* Zn27Sc14ZrHf12 [No. 190]: ML-DFT (r2SCAN) plasma frequency 2.04 eV
* CoY5Sb2 [No. 62]: ML-r2SCAN+rVV10 plasma frequency 1.33 eV
* Ir3MgLa2As4 [No. 115]: ML-DFT (r2SCAN) plasma frequency 3.67 eV
* TaW7 [C2/c]: an ML model of the bands' velocities (r2SCAN, with PBEsol's spin-orbit correction) plasma energy in r2SCAN 6.04 eV
* Sn4Zn3Ba9Ge2 [No. 87]: ML-DFT (r2SCAN) plasma frequency 0.94 eV
* Ir2Hf2Sc [No. 139]: ML-DFT (r2SCAN) plasma frequency 3.69 eV
* SnAuLi2 [No. 216]: ML-DFT (r2SCAN) plasma frequency 6.93 eV
* Pd3HfSc2 [No. 65]: ML-r2SCAN, from the Fermi surface mean plasma frequency 5.49 eV